- Mg8PdAl2 (space group Immm): ML-DFT (r2SCAN) maximum plasma frequency 5.72 eV
- La7HfAs29Au42 (space group Immm): ML-DFT (r2SCAN) maximum plasma frequency 3.74 eV
- MgTaV3AsC3 (space group P4/mmm): ML-DFT (r2SCAN) maximum plasma frequency 3.32 eV
- Ta2VCr3 (space group R-3m): ML-DFT (r2SCAN) maximum plasma frequency 4.62 eV